Properties predicted by machine learning for possibly hypothetical materials (not simulated directly):

CaYPdAu (Amm2) | ML-DFT-r2SCAN | reflectivity for light of wavelength 650 nm: 53.0 %